- MgZn2CdTe4 (I-42m), (102) surface, from the bulk band edges: ML-HSE06 ionization potential (IP) 5.84 eV
- (110) Sc₄C₃ surface (I-43d), from the bulk band edges: ML-HSE06 ionization potential (IP) 3.26 eV
- (110) MgSn₂O₃ surface (C2/c), from the bulk band edges: ML-HSE06 ionization potential (IP) 4.80 eV
- Mg7SiSn7O23 (Fdd2), (010) surface, from the bulk band edges: ML-r²SCAN+U ionization potential (IP) 7.50 eV
- (010) CrMn₂Si₆ surface (C222), from the bulk band edges: ML-r2SCAN ionization potential (IP) 4.41 eV
- AuAsO4 (I-4), (101) surface, from the bulk band edges: ML-HSE06 ionization potential (IP) 9.23 eV
- Ra5SrTe6 (C2/m), (110) surface, from the bulk band edges: ML-HSE06 ionization potential (IP) 4.70 eV
- Ba7Zr2B6O20 (R3m), (0001) surface, from the bulk band edges: ML-HSE06 ionization potential (IP) 5.21 eV
- (10-14) Ba₃MgPdO₆ surface (R-3c), from the bulk band edges: ML-HSE06 ionization potential (IP) 5.03 eV
- (100) In₃GaAs₄ surface (P-43m), from the bulk band edges: ML-r2SCAN ionization potential (IP) 4.74 eV
- (010) Ba₂CeO₄ surface (Pbam), from the bulk band edges: ML-r2SCAN ionization potential (IP) 3.63 eV
- (100) NaPO₃ surface (C2/c), from the bulk band edges: ML-HSE06 ionization potential (IP) 6.85 eV
- (11-26) Y₂Se₃ surface (R-3), from the bulk band edges: ML-r2SCAN ionization potential (IP) 5.60 eV
- (112) CaMg₈Hg₃S₁₂ surface (P1), from the bulk band edges: ML-HSE06 ionization potential (IP) 6.76 eV
- Cs2Cr(SO4)2·6H2O (P21/c), (100) surface, from the bulk band edges: ML-HSE06 ionization potential (IP) 4.63 eV
- (100) CdSiP₂ surface (Pna2₁), from the bulk band edges: ML-HSE06 ionization potential (IP) 5.84 eV
- Sc2O3 (Pccn), (110) surface, from the bulk band edges: ML-HSE06 ionization potential (IP) 6.91 eV
- Co2Sn3Se3 (R-3), (01-12) surface, from the bulk band edges: ML-HSE06 ionization potential (IP) 4.84 eV
- LiIn2SbTe2 (I-4m2), (116) surface, from the bulk band edges: ML-HSE06 ionization potential (IP) 5.35 eV
- (100) Na₂SiSe₃ surface (Cmc2₁), from the bulk band edges: ML-HSE06 ionization potential (IP) 5.30 eV
- (021) Si₂SnC₃ surface (P222₁), from the bulk band edges: ML-HSE06 ionization potential (IP) 5.84 eV
- (210) Y₃CrSe₆ surface (Pnnm), from the bulk band edges: ML-r2SCAN ionization potential (IP) 5.22 eV
- (001) BaSrBe₄N₄ surface (P1), from the bulk band edges: ML-r²SCAN+rVV10 ionization potential (IP) 1.72 eV
- (110) AgBiMo₄O₁₄ surface (I4), from the bulk band edges: ML-HSE06 ionization potential (IP) 8.55 eV
- (430) KBi(CO₃)₂ surface (Pnma), from the bulk band edges: ML-HSE06 ionization potential (IP) 7.24 eV
- NaReN2 (P63/mmc), (10-11) surface, from the bulk band edges: ML-r2SCAN ionization potential (IP) 3.18 eV
- (111) La₄MnZnSe₂O₁₂ surface (P-4), from the bulk band edges: ML-r2SCAN ionization potential (IP) 4.55 eV
- (112) SrSO₄ surface (Cmcm), from the bulk band edges: ML-HSE06 ionization potential (IP) 8.58 eV
- (011) AgZnNiF₆ surface (C2/c), from the bulk band edges: ML-HSE06 ionization potential (IP) 8.61 eV
- (110) Ag₂ZnSiO₄ surface (I-4), from the bulk band edges: ML-HSE06 ionization potential (IP) 7.02 eV
- (001) YAl₄N₅ surface (Cmmm), from the bulk band edges: ML-r2SCAN ionization potential (IP) 3.00 eV
- (010) Ba₂TbInSe₅ surface (Cmc2₁), from the bulk band edges: ML-r²SCAN+rVV10 (remark: 4f levels left out) ionization potential (IP) 6.08 eV